# Output of a DFT surrogate for materials that may not exist (not simulated directly)

formula	system	theory	heat of solution from its element [eV]
face-centered cubic elemental rhodium	dilute-limit Ru incorporation	ML-r²SCAN	0.1